Estimated by a model fitted to DFT

ML-r²SCAN+rVV10 predicts that TmAu(111) (Pm$\bar{3}$m)/GeTe(11$\bar{2}$0) (R3m) (remark: this method failed a lab check: work of separation) has a work of separation of 2.09 J/m². ML-r²SCAN+rVV10 predicts that Mg$_{2}$PN$_{3}$(100) (Cmc2$_{1}$)/BeSiN$_{2}$(100) (Pna2$_{1}$) has a work of separation of 2.27 J/m². ML-r²SCAN+rVV10 gives Fm-3m Ir(100) on Immm Nb3B4(001) a work of separation of 5.85 J/m². ML-r²SCAN+rVV10 predicts that Sr(111) on Sr-ended SrVO3(001) (cubic perovskite structure) (remark: this method has passed no lab check, and failed one on pairs that react) has a work of separation of 0.84 J/m². ML-r²SCAN+rVV10 gives Fm-3m LiF(100) on Fm-3m PbSe(100) a work of separation of 0.3 J/m². ML-r²SCAN+rVV10 predicts that P21/m TaSe3(001) on F-43m BeS(110) (remark: this method failed a lab check: work of separation) has a work of separation of 0.33 J/m². ML-r²SCAN+rVV10 gives Ti$_{6}$O(0001) (P$\bar{3}$1c)/Cu(100) (Fm$\bar{3}$m) a work of separation of 4.31 J/m². ML-r²SCAN+rVV10 gives Pb(100) (Fm$\bar{3}$m)/NiB(010) (Cmcm) a work of separation of 1.72 J/m². ML-r²SCAN+rVV10 gives Hf$_{3}$Te$_{2}$(001) (I4/mmm)/GdNbO$_{4}$(010) (C2/c) (remark: this method failed a lab check: work of separation) a work of separation of 0.41 J/m². ML-r²SCAN+rVV10 gives Ru$_{5}$Si$_{3}$(110) (Pbam)/Pt(100) (Fm$\bar{3}$m) a work of separation of 4.88 J/m². ML-r²SCAN+rVV10 gives Ca$_{4}$Bi$_{2}$O(001) (I4/mmm)/InSe(0001) (P$\bar{6}$m2) a work of separation of 0.35 J/m². ML-r²SCAN+rVV10 predicts that ScAl$_{3}$(100) (Pm$\bar{3}$m)/LaOF(101) (P4/nmm) (remark: this method failed a lab check: work of separation) has a work of separation of 1.01 J/m². ML-r²SCAN+rVV10 predicts that RbCaF$_{3}$(110) (Pm$\bar{3}$m)/LaCuOSe(100) (P4/nmm) has a work of separation of 0.86 J/m². ML-r²SCAN+rVV10 predicts that HoS(100) (Fm$\bar{3}$m)/K$_{2}$S(110) (Fm$\bar{3}$m) (remark: this method failed a lab check: work of separation) has a work of separation of 0.58 J/m². ML-r²SCAN+rVV10 predicts that C2/m TaSb2(20-1) on Im-3m Ta(100) has a work of separation of 2.79 J/m². ML-r²SCAN+rVV10 predicts that Nb$_{3}$Te(110) (Pm$\bar{3}$n)/Ta$_{4}$AlC$_{3}$(0001) (P6$_{3}$/mmc) has a work of separation of 4.36 J/m². ML-r²SCAN+rVV10 gives P6/mmm YbSi2(11-20) on P4/mmm MnPd(101) a work of separation of 2.69 J/m². ML-r²SCAN+rVV10 predicts that Fm-3m Au(110) on Fm-3m AgBr(100) (remark: this method failed a lab check: work of separation) has a work of separation of 1.19 J/m². ML-r²SCAN+rVV10 predicts that Ag(110) (Fm$\bar{3}$m)/V$_{3}$Sn(100) (Pm$\bar{3}$n) has a work of separation of 2.54 J/m². ML-r²SCAN+rVV10 predicts that CuS$_{2}$(100) (Pa$\bar{3}$)/Ba$_{2}$ZnN$_{2}$(001) (I4/mmm) (remark: this method failed a lab check: work of separation) has a work of separation of 1.04 J/m². ML-r²SCAN+rVV10 predicts that ZrNi$_{3}$(10$\bar{1}$0) (P6$_{3}$/mmc)/MgGeAs$_{2}$(110) (I$\bar{4}$2d) (remark: this method failed a lab check: work of separation) has a work of separation of 2.75 J/m². ML-r²SCAN+rVV10 gives P63/mmc NiSb(10-10) on P4/nmm LaOCl(001) (remark: this method failed a lab check: work of separation) a work of separation of 0.25 J/m². ML-r²SCAN+rVV10 gives Ag(110) (Fm$\bar{3}$m)/AcH$_{2}$(110) (Fm$\bar{3}$m) a work of separation of 1.83 J/m². ML-r²SCAN+rVV10 gives Nb$_{3}$Al$_{2}$C(100) (P4$_{1}$32)/ZrC(100) (Fm$\bar{3}$m) a work of separation of 2.84 J/m². ML-r²SCAN+rVV10 gives I-4 ZnAl2Te4(100) on Fm-3m PbS(110) a work of separation of 0.3 J/m². ML-r²SCAN+rVV10 gives HfH$_{2}$(101) (I4/mmm)/SrF$_{2}$(111) (Fm$\bar{3}$m) (remark: this method failed a lab check: work of separation) a work of separation of 0.46 J/m². ML-r²SCAN+rVV10 gives Pm-3m LaMg(100) on Pm-3m NbIr3(100) a work of separation of 4.24 J/m². ML-r²SCAN+rVV10 predicts that Nb$_{3}$Sn(110) (Pm$\bar{3}$n)/HfSi(110) (Pnma) has a work of separation of 4.51 J/m². ML-r²SCAN+rVV10 gives Al(100) (Fm$\bar{3}$m)/GaP(110) (F$\bar{4}$3m) (remark: this method failed a lab check: work of separation) a work of separation of 1.22 J/m². ML-r²SCAN+rVV10 predicts that LaPd$_{3}$(100) (Pm$\bar{3}$m)/Si(110) (Fd$\bar{3}$m) (remark: this method failed a lab check: work of separation) has a work of separation of 3.68 J/m². ML-r²SCAN+rVV10 gives Im-3m Cr(100) on P63/m Nb3Te4(10-10) a work of separation of 1.6 J/m². ML-r²SCAN+rVV10 gives TiIr$_{3}$(100) (Pm$\bar{3}$m)/ZrGe$_{2}$(001) (Cmcm) a work of separation of 4.3 J/m².